Machine-learning estimates, not calculations

Compound  Theory  Ideal work of separation [J m⁻²]
Mg$_{2}$Si(111) [Fm$\bar{3}$m] grown on NiTiO$_{3}$(0001) [R$\bar{3}$]  ML-estimated r2SCAN+rVV10  2.1